* Y<sub>6</sub>Zn<sub>23</sub> [Fm-3m, #225]: ML-r2SCAN reflectivity (650 nm) 60.1 %
* Sc3NiGa3 [C2/m]: ML-r2SCAN reflectivity (650 nm) 52.1 %
* Ta<sub>4</sub>NbGeB<sub>2</sub> [I4/mcm, #140]: ML-r2SCAN reflectivity (650 nm) 52.0 %
* Sc<sub>7</sub>Co<sub>2</sub>S<sub>2</sub> [Imm2, #44]: ML-r2SCAN reflectivity (650 nm) 48.8 %
* PSe2 [P-3m1]: ML-r²SCAN+rVV10 reflectivity (650 nm) 31.5 %
* TiV<sub>2</sub>Mo<sub>3</sub>B<sub>4</sub> [Amm2, #38]: ML-r2SCAN reflectivity (650 nm) 56.5 %
* ZnAg<sub>6</sub>Sn<sub>2</sub> [P4<sub>2</sub>/mnm, #136]: ML-r2SCAN reflectivity (650 nm) 75.1 %
* LaY<sub>3</sub>Sc<sub>2</sub>Cu<sub>2</sub>Ag<sub>12</sub>Ru<sub>4</sub> [Amm2, #38]: ML-r2SCAN reflectivity (650 nm) 59.2 %
* PdRhCuGa [Pc]: ML-r2SCAN reflectivity (650 nm) 58.1 %
* CrAs<sub>2</sub> [C2/m, #12]: ML-r2SCAN reflectivity (650 nm) 49.3 %
* Zn<sub>5</sub>Au<sub>6</sub>Ga [Immm, #71]: ML-r2SCAN reflectivity (650 nm) 74.3 %
* Na<sub>2</sub>V<sub>6</sub>PW<sub>3</sub> [Imm2, #44]: ML-r2SCAN reflectivity (650 nm) 54.7 %
* Sr<sub>3</sub>Pd<sub>2</sub>Os<sub>9</sub> [Immm, #71]: ML-r2SCAN reflectivity (650 nm) 57.1 %
* VRhSb [F-43m, #216]: ML-r2SCAN reflectivity (650 nm) 45.7 %
* Al<sub>5</sub>Sb [P-62m, #189]: ML-r2SCAN reflectivity (650 nm) 89.7 %
* VMo<sub>6</sub>Se<sub>8</sub> [P1, #1]: ML-r2SCAN reflectivity (650 nm) 40.0 %